Machine-learning estimates for real and hypothetical materials (not calculations).

According to ML-r²SCAN, Sr$_2$AuGa (space group P2$_1$/m) has a plasma frequency of 2.84 eV. According to ML-r2SCAN+rVV10, Y$_6$MgZn$_4$Au$_7$ (space group Ia$\bar{3}$) has a plasma frequency of 3.05 eV. According to ML-r²SCAN, Hf$_3$Nb$_3$Sn$_2$PbC$_3$ (space group P1) has a plasma frequency of 3.73 eV. According to ML-r²SCAN, Ti$_2$VSe$_4$ (space group Imma) has a plasma frequency of 1.23 eV. At the ML-r²SCAN level, Ta$_5$C$_3$ (space group P6$_3$/mmc) shows a plasma frequency of 3.10 eV. According to ML-r²SCAN, Nb$_4$ON (space group C2/c) has a plasma frequency of 3.34 eV. According to ML-r²SCAN, Ti$_5$Fe$_6$Sc (space group Immm) has a plasma frequency of 4.10 eV. According to ML-r²SCAN, Ta10AlSb5 (space group P-1) has a plasma frequency of 2.07 eV. According to ML-r²SCAN, Pd$_6$Ag$_2$BP (space group P2) has a plasma frequency of 3.36 eV. According to ML-r²SCAN, TiMoBi (space group Cmcm) has a plasma frequency of 3.75 eV. At the ML model of the bands' velocities (r2SCAN, with PBEsol's spin-orbit correction) level, MgGe2Pd2Pt11Rh2 (space group P4mm) shows a plasma energy in r2SCAN of 4.09 eV. According to ML-r²SCAN, TiTaPdCu (space group P4mm) has a plasma frequency of 4.22 eV.